Surrogate-model predictions

At the surrogate r2SCAN+rVV10 level, a CoAl(110)/cubic CdS(110) stack (remark: this method failed a lab check: work of separation) shows a work of separation per unit area of 1.7 J/m2.
According to surrogate r2SCAN+rVV10, a Cu(111)/ZrRu(100) stack has a work of separation per unit area of 3.5 J/m2.